Ca2ZrVO6 in C2/m, #12 by ML-r2SCAN+U → estimated minimum direct energy gap 1.10 eV
WTiO3 in C2/c by ML-r2SCAN+U+rVV10 → estimated minimum direct energy gap 1.10 eV
Rb2Ca2NpO6 in C2/m by ML-HSE06 hybrid DFT → estimated minimum direct energy gap 4.28 eV
Ca4PdO6 in C2, #5 by ML-HSEsol → estimated minimum direct energy gap 3.51 eV
Ga(NH3)F3 in Aem2, #39 by ML-r2SCAN+rVV10 → estimated minimum direct energy gap 6.37 eV
K2Ag2Cd2GeSiO8 in P21, #4 by ML-HSE06 hybrid DFT → estimated minimum direct energy gap 2.43 eV
Be2Ca2Sn3O10 in Cmce, #64 by ML-HSE06 hybrid DFT → estimated minimum direct energy gap 4.30 eV
Zn2NBr in Pnma, #62 by ML-r2SCAN+rVV10 → estimated minimum direct energy gap 2.45 eV
ScMgAsTe in F-43m, #216 by ML-r2SCAN+rVV10 → estimated minimum direct energy gap 1.35 eV
BaLaAgSe3 in Cmcm by ML-HSE06 hybrid DFT → estimated minimum direct energy gap 2.58 eV
Fr2CsYbF6 in Fm-3m, #225 by ML-r2SCAN meta-GGA → estimated minimum direct energy gap 1.34 eV
Tl2SrSb2O7 in C2/m, #12 by ML-r2SCAN+rVV10 → estimated minimum direct energy gap 2.37 eV
HfTi3GeO10 in P-1, #2 by ML-r2SCAN+rVV10 → estimated minimum direct energy gap 2.84 eV
RbBiCo4O8 in Pban, #50 by ML-HSE06 hybrid DFT → estimated minimum direct energy gap 3.33 eV
NaInAsSe4 in P21, #4 by ML-HSE06 hybrid DFT → estimated minimum direct energy gap 1.88 eV
ScAgSe2 in P212121, #19 by ML-r2SCAN meta-GGA → estimated minimum direct energy gap 1.18 eV
Sc3RhO6 in Ia-3 by ML-r2SCAN+rVV10 → estimated minimum direct energy gap 1.69 eV
Ra6TmIn(GaO3)6 in R-3, #148 by ML-r2SCAN meta-GGA (remark: 4f levels left out) → estimated minimum direct energy gap 3.47 eV
MnAl2Se2S2 in Cm by ML-r2SCAN meta-GGA → estimated minimum direct energy gap 2.38 eV
CrO(AsO4) in P4/n, #85 by ML-r2SCAN+U → estimated minimum direct energy gap 1.69 eV
Ag4IBrF2 in I-4 by ML-r2SCAN+rVV10 → estimated minimum direct energy gap 1.09 eV
SrRu2O4 in Pnma, #62 by ML-HSE06 hybrid DFT → estimated minimum direct energy gap 1.60 eV
Tl2OsF4Cl2 in C2/m, #12 by ML-r2SCAN+rVV10 → estimated minimum direct energy gap 0.74 eV
LiZnMoN3 in Cc, #9 by ML-HSE06 hybrid DFT → estimated minimum direct energy gap 3.00 eV
CuTi2O5 in Pnma, #62 by ML-HSE06 hybrid DFT → estimated minimum direct energy gap 3.74 eV
NaReO4 in I41/a by ML-HSE06 hybrid DFT → estimated minimum direct energy gap 5.24 eV
BaAs2N4 in Cc, #9 by ML-GW (G0W0@r2SCAN) → estimated minimum direct energy gap 4.46 eV
Sr2YFe2AlS7 in Ima2, #46 by ML-HSE06 hybrid DFT → estimated minimum direct energy gap 2.37 eV
potassium hexabromoosmate (K2OsBr6) in I4/m, #87 by ML-HSE06 hybrid DFT → estimated minimum direct energy gap 1.50 eV
Ca5As3Cl in P4/n, #85 by ML-r2SCAN meta-GGA → estimated minimum direct energy gap 1.47 eV
TlInPbCl4 in P3221, #154 by ML-HSE06 hybrid DFT → estimated minimum direct energy gap 3.32 eV
Ca2Mg2As2Se in R-3m, #166 by ML-HSE06 hybrid DFT → estimated minimum direct energy gap 2.82 eV